Machine-learning estimates, not calculations

estimated r²SCAN+rVV10 run on TiN(001) on BN(110) (zinc blende structure) (remark: this method failed its lab check) finished: work of separation = 1.06 J m-2
estimated r²SCAN+rVV10 run on orthorhombic perovskite sodium magnesium fluoride (010) on top of cubic lithium bromide (100) finished: work of separation = 0.68 J m-2
estimated r²SCAN+rVV10 run on bcc niobium(100) on top of rhombohedral barium hexafluorogermanate (10-10) (remark: this method failed a lab check: work of separation) finished: work of separation = 1.08 J m-2
estimated r²SCAN+rVV10 run on tetragonal Ti5Se4(100) on top of cubic aluminum antimonide (110) (remark: this method failed a lab check: work of separation) finished: work of separation = 0.44 J m-2